- La4OsW3C9 [P-4m2], (103) surface: ML-r2SCAN Ead of O using r²SCAN -2.31 eV
- platinum carbide (PtC) [R-3m], (11-26) surface plane: ML-RPBE OH adsorption energy using the revised PBE functional of Hammer, Hansen and Nørskov -0.37 eV
- Zr3GeO8 [I-42m], (001) surface plane: ML-r2SCAN Ead of H using r²SCAN 0.46 eV
- Zn2AgCu [P4/mmm], (101) surface plane: ML-RPBE RPBE ΔE_ads(*H) 0.17 eV
- Ti3Si [P6_3/mmc], (20-21) surface plane: an ML model of the study of adsorption in HSE06 (starting from r2SCAN's structures) energy of adsorption of NH3 from the Heyd–Scuseria–Ernzerhof (HSE06) functional -1.44 eV
- Nb10Sc6Te9Se5 [P2/m], (100) surface plane: ML-r2SCAN Ead of H using r²SCAN -0.56 eV
- Cu2Pt3 [R-3m], (0001) surface plane: an ML model of the study of adsorption in HSE06+D4 (starting from r2SCAN's structures) hydrogen adsorption energy E_ads at the HSE06-D4 level -0.49 eV
- Rh2NiCo [P4/mmm], (103) surface plane: ML-r2SCAN Ead of F using r²SCAN -0.55 eV
- NaSc4N5 [I-43m], (110) surface: ML-RPBE RPBE ΔE_ads(*H) -1.53 eV
- Fe2Bi5O12 [C2/m], (10-1) surface plane: ML-RPBE RPBE ΔE_ads(*O) 2.71 eV
- CoIr5 [Cmmm], (010) surface plane: ML-RPBE OH adsorption energy using the revised PBE functional of Hammer, Hansen and Nørskov 0.35 eV
- copper cadmium tin sulfide (Cu2CdSnS4) [I-42m], (102) surface plane: ML-r2SCAN Ead of N using r²SCAN 2.22 eV
- Ag2Ni3 [P4/m], (121) surface plane: ML-RPBE RPBE ΔE_ads(*H) -0.34 eV
- Mg3Y6O2N2S6F2 [P-1], (-212) surface plane: ML-RPBE OH adsorption energy using the revised PBE functional of Hammer, Hansen and Nørskov 0.01 eV
- Cu3Ag20Bi3 [Cmme], (221) surface: ML-BEEF-vdW, on RPBE's structures adsorption energy ΔE_H calculated with the BEEF-vdW functional 0.07 eV
- GaIrMg [Pnma], (101) surface plane: ML-r2SCAN ΔE_ads(CO) at the r²SCAN level -1.96 eV
- Pd2BaGeS4 [P3_121], (10-14) surface plane: ML-RPBE CO adsorption energy using the revised PBE functional of Hammer, Hansen and Nørskov -0.73 eV
- V2Co2MgY [Imm2], (011) surface plane: ML-BEEF-vdW, on RPBE's structures adsorption energy ΔE_H calculated with the BEEF-vdW functional -0.81 eV
- Sr15BaO16 [Im-3m], (110) surface plane: an ML model of the study of adsorption in HSE06+D4 (starting from r2SCAN+rVV10's structures) energy of adsorption of CO from the D4-corrected HSE06 hybrid functional -1.05 eV
- SiMoN2 [Pmmn], (001) surface plane: ML-r2SCAN Ead of H using r²SCAN -0.75 eV
- Ni3Mn [Pm-3m], (111) surface plane: an ML model of the study of adsorption in HSE06 (starting from r2SCAN's structures) energy of sulfur adsorption with the Heyd–Scuseria–Ernzerhof (HSE06) functional -2.05 eV
- Cu2V2O7 [P21/c], (010) surface: ML-RPBE RPBE ΔE_ads(*H) -0.89 eV
- Mg3Ga2 [Cmcm], (100) surface: ML-RPBE OH adsorption energy using the revised PBE functional of Hammer, Hansen and Nørskov -1.42 eV
- Mo2Er2C3 [C2/m], (31-1) surface plane: ML-r2SCAN Ead of H using r²SCAN -1.17 eV